This document contains no calculations or measurements, only machine-learned estimates of what each named method would give. Some random noise has been added.

For a pair made of substitutional Cl and the Mo interstitial in diamond (carbon), ML-estimated HSE06 gives the pairing energy (energy released on pairing) for neutral pair from neutral constituents as 2.5 eV.
In the ML-estimated HSE06 description of Cr on Ga's site next to interstitial Cr in CuAu-I ordered InGaAs2 (P-4m2, an ordered alloy), the binding energy of the complex (neutral pair from neutral constituents, isolated defects minus complex) is 2.0 eV.
We report the ML-estimated HSE06 pair binding energy (positive = bound) for neutral defects for an arsenic substitutional on nitrogen complexed with titanium in an interstitial position in β-Si<sub>3</sub>N<sub>4</sub> (P6<sub>3</sub>/m, No. 176) as about 0.26 eV.
If ML-estimated HSE06 is used for Cu on Ga's site next to interstitial O in β-Ga2O3 (C2/m), the resulting binding energy (neutral defects, positive means attraction) is 0.57 eV.
Checked the ML-estimated HSE06 binding energy of the complex for neutral pair from neutral constituents (energy released on pairing) for scandium on the tin site neighboring zirconium on the tin site in α-SnO and got -0.3 eV.
Entry for the P(N)–Li(Si) complex in beta-Si3N4: ML-estimated HSE06 association energy (neutral defects, > 0 is attractive) = 4.3 eV.
Going by ML-estimated HSE06, the pair binding energy for neutral defects (> 0 is attractive) for a complex of an O vacancy and a F atom occupying an O lattice site in anatase TiO<sub>2</sub> should be -0.42 eV.
For C at the N position adjacent to Li at an interstitial site in aluminum nitride, the Eb (energy cost of separating the pair) for neutral pair from neutral constituents at the ML-estimated HSE06 level of theory is 4.4 eV.
ML-estimated HSE06 puts the pair stabilization energy (energy saved by combining two neutral defects into a neutral complex) for a pair of adjacent defects in ML molybdenum ditelluride comprising a vacancy on the Te sublattice and the V_Mo defect at 1.63 eV.
The ML-estimated HSE06 pair stabilization energy (energy saved by combining two neutral defects into a neutral complex) for a single Sb atom replacing S in the first coordination shell of Bi on the S sublattice in ML molybdenum disulfide is 0.3 eV.
Question: For the Cl-Cl pair (Cl_i–Cl_O) in alpha-aluminum oxide (R-3c, rhombohedral), what is the binding energy of the complex for neutral defects (> 0 is attractive) in ML-estimated HSE06? Answer: 4.5 eV.
This section concerns the (Au_Hf–Ga_Zr) defect complex in monoclinic ordered Hf₀.₅Zr₀.₅O₂ (No. 7, compositionally ordered alloy), whose binding energy for neutral pair from neutral constituents (energy cost of separating the pair) in ML-estimated HSE06 is 0.22 eV.
With ML-estimated HSE06, the pair binding energy for neutral defects (isolated defects minus complex) for Al on La's site next to Sr on La's site in hexagonal La2O3 (P-3m1) is 0.9 eV.
The binding energy E<sub>b</sub> (neutral defects, energy released on pairing) obtained with ML-estimated HSE06 for the Co–Sr complex (Co<sub>i</sub>–Sr<sub>Al</sub>) in alpha-Al<sub>2</sub>O<sub>3</sub> is about 7.1 eV.
